ML-r2SCAN predicts that La2 Pd4 Sn2 Zn9 in I4_1/acd has a formation energy per atom of -0.5 eV atom⁻¹.